Approximate values: calculated results with some random noise added.

For the ML phosphorene/lead (111) interface, approximate r2SCAN+rVV10 gives the unrelaxed interfacial cleavage energy as about 0.8 J m-2.
The approximate r2SCAN+rVV10 result for the unrelaxed interfacial cleavage energy of the ML palladium diselenide/ruthenium (10-10) interface (remark: the sheet didn't stay whole) is 4.31 J m-2.
Estimated unrelaxed interfacial cleavage energy for the ML platinum disulfide/tungsten (111) interface (remark: the sheet didn't stay whole) (approximate r2SCAN+rVV10): about 4.48 J m-2.
For monolayer MoSe2 on Re(10-10), the approximate r2SCAN+rVV10 unrelaxed interfacial cleavage energy is 0.81 J m-2.
Result for the ML molybdenum disulfide/ruthenium (10-11) interface, approximate r2SCAN+rVV10 level, unrelaxed interfacial cleavage energy: 1.68 J m-2.
For the unrelaxed interfacial cleavage energy for the ML hafnium disulfide/lead (110) interface, the approximate r2SCAN+rVV10 value is about 0.39 J m-2.
If approximate r2SCAN+rVV10 is used for monolayer SnSe on RhTe2, the resulting unrelaxed interfacial cleavage energy is about 1.11 J m-2.
What does approximate r2SCAN+rVV10 give for the unrelaxed interfacial cleavage energy of monolayer HfSe2 on ZrC(100)? 0.67 J m-2.
Using approximate r2SCAN meta-GGA, we find that the work of separation with slabs frozen at the interface geometry for the a-HfO2–Sr3Ta interface (remark: a learned potential made the glass) is 2.58 J m-2.
We consider monolayer MoSe2 on PdBi2, for which the approximate r2SCAN+rVV10 unrelaxed interfacial cleavage energy is 0.2 J m-2.
In the approximate r2SCAN meta-GGA description of the a-SiO2–NiRe interface (remark: a learned potential made the glass), the work of separation with slabs frozen at the interface geometry is 0.8 J m-2.
For the work of separation with slabs frozen at the interface geometry for Ru3W on amorphous HfSiO4 (remark: a learned potential made the glass), the approximate r2SCAN meta-GGA value is 1.3 J m-2.
The predicted work of separation with slabs frozen at the interface geometry for the a-ZrO2–crystalline Hf3TaC4 interface, interfacial oxygen 4.5 nm⁻² (remark: a learned potential made the glass), using approximate r2SCAN meta-GGA, is about 3.69 J m-2.
Estimated work of separation with slabs frozen at the interface geometry for the a-Al2O3–largely disordered Pt3Lu interface, interfacial oxygen 2 nm⁻² (remark: a learned potential made the glass) (approximate r2SCAN meta-GGA): about 2.47 J m-2.
